Surrogate-model predictions

a Ru2B3 (10-11)/Hf3AlN (001) junction was studied in estimated r²SCAN+rVV10, where its work of interfacial separation equals 4.5 J m-2.

Within estimated r²SCAN+rVV10, a CsHgF3 (100)/GaSe (0001) [P63/mmc] junction is found to have a work of interfacial separation of 0.4 J m-2.

Within estimated r²SCAN+rVV10, a PtSb (10-11)/PbTe (100) junction (remark: this method failed a lab check: work of separation) is found to have a work of interfacial separation of 1.1 J m-2.

a WSe2 (0001)/AlInP2 (100) [zincblende (110)] junction was studied in estimated r²SCAN+rVV10, where its work of interfacial separation equals 0.3 J m-2.